Task: estimate the ML-r2SCAN result for amorphous Al2O3 with a crystalline MoC overlayer, with 4.5 interfacial O atoms per nm² (remark: a learned potential made the glass).
Answer: work of separation with slabs frozen at the interface geometry 2.2 J m⁻²

Task: estimate the ML-LDA result for Zn6Nb7 (11-20) (No. 166).
Answer: surface energy 2.4 J m⁻²

Task: estimate the ML-r2SCAN result for Ni3PdAg4Sr2 (No. 115).
Answer: ω_p 3.3 eV

Task: estimate the ML-r2SCAN result for N in the Pt matrix (T = 600 K).
Answer: grain boundary segregation free energy -0.4 eV